- Zr₆Pd₁₆Al₇ (Fm-3m), (111) surface: ML-r2SCAN meta-GGA surface energy 1.7 J/m2
- ruthenium dioxide (RuO₂) (P4₂/mnm), paired O-on-Ru and Ru-on-O antisites, charge: 0: ML-r2SCAN meta-GGA energy to exchange two nearby atoms 8.1 eV
- Ag₂HgGeS₄ (I-42m): ML-r2SCAN meta-GGA mean lattice thermal conductivity with one isotope of each element at 300 K by the Boltzmann equation in r2SCAN 0.4 W/(m K)
- beryllium silicon nitride (BeSiN₂) (Pna2₁), Al at the Si position, in the growth regime where the defect forms most readily: ML-r2SCAN with HSE06 band edges (remark: further charges may be stable) formation energy with Fermi level in mid gap 0.1 eV
- aluminum monotelluride (AlTe) (R-3m): ML-r2SCAN+rVV10 mean electron mass 0.4 m_e
- La2Nb14Ga3Rh2 (Pm): ML-r2SCAN meta-GGA energy of formation -0.2 eV/atom
- MgAl₂SnAs₄ (I-42m), Ge at an interstitial site: an ML model of the study of a defect (r2SCAN+rVV10, against HSE06's band edges) (remark: further charges may be stable) defect's formation energy in mid-gap, under the growth that favours it 3.0 eV
- MgNb₂O₄ (I4₁/a): ML-r2SCAN+U mean linear thermal expansion at 300 K 4 ppm/K
- Ba₅Ge₂Te₂ (Cmce), neutral Te vacancy, under tellurium-rich conditions: ML-r2SCAN meta-GGA defect formation energy 4.4 eV
- LaAl0.75Lu0.25O3/LaScO3 on Ba0.5Pb0.5Zr0.5Ti0.5O3(001): an ML model of a dielectric-dependent hybrid + SOC (remark: this method failed a lab check) electron barrier from the first layer into the second 0.0 eV
- LaThN₂I (P2₁/m), (001) surface, from the bulk band edges: ML-HSE06 hybrid DFT ionization energy 6.0 eV
- Ga4Fe3Re3PtC2 (P-4m2): ML-r2SCAN meta-GGA energy of formation 0.0 eV/atom
- melt-quenched amorphous As₁₉Si₅S₇₆: ML-r2SCAN+D3 (remark: a learned potential made the glass) predicted gap without tail states 2.3 eV
- Rh(110)/ML MoSSe (Se side down): ML-r2SCAN+rVV10 with HSE06 band edges (remark: this method failed a lab check) electron barrier 1.0 eV
- aluminum (Al), Au as a dilute alloying solute: ML-r2SCAN meta-GGA heat of solution from its element -0.5 eV
- RbCoCuSnSe₄ (I-42m): ML-r2SCAN meta-GGA (remark: without LO-TO splitting) top optical phonon 253 cm-1